formula  method  contact potential [eV]
cubic YSe(100) with a hexagonal LaGa2(10-12) overlayer  ML-r²SCAN+rVV10  1.0